La$_8$AsP$_3$Te$_3$ in R$\bar{3}$m / ML-r²SCAN+rVV10 / VLT (10 nm film): 62.9 %
Y$_2$Mo$_3$Si$_3$ in Ibam / ML-r2SCAN / Young's modulus (Y): 204 GPa
CrIr$_2$O$_7$ in C2/c / ML-r²SCAN+rVV10 / saturation magnetization: 0.048 T
Fe$_3$Ni$_2$Mn$_2$ in C2/m / ML-r2SCAN / normalized volume derivative of the magnetic moment, (V/M)(dM/dV): 0.58
PtAs2O6 in P-31m / ML-HSE06 / reflectivity below the band gap: 0.134
Sc$_6$Pt$_5$Ag in Immm / ML-r2SCAN / wavelength of the reflectance dip: 429 nm
Ti$_4$NiGaC$_2$ in P$\bar{6}$m2 / ML-r2SCAN / current spin polarization: 4 %
Ti$_2$HfRh$_3$ in P$\bar{3}$m1 / ML-r2SCAN / reflectivity (550 nm): 42.9 %
orthorhombic dicalcium germanide, substitutional Sm on the Ca site / ML-r²SCAN with HSE06 band edges (remark: further charges may be stable; 4f levels left out) / E$_c$ − ε(0/+1): 0.00 eV
Ag$_2$Se$_2$O$_7$ in P$\bar{1}$ / ML-r2SCAN / IR intensity summed over all modes: 4216 km/mol
LiAgI$_2$ in P3m1 / ML-r²SCAN+rVV10 / valence-band hole effective mass within the ab plane: 1.18 m_0
CdSb5As3O18 in I41md / ML-r2SCAN / largest gap in the vibrational density of states (VDOS): 51 cm^-1
K3Bi3ZrS8 in R-3m / ML-r²SCAN+rVV10 shifted to the HSE06 gap / refractive index along the c axis at 589 nm: 2.52
germanium monosulfide in Pnma, substitutional N on the Ge site / ML-HSE06 (remark: further charges may be stable) / E$_c$ − ε(0/+1): 1.20 eV
Sb2SeS2 in R-3m / ML-r²SCAN+rVV10 / largest gap in the vibrational density of states (VDOS): 4 cm^-1
TiCoIrGa in F$\bar{4}$3m / ML-r2SCAN / ρλ: 22.4 ×10⁻¹⁶ Ω m²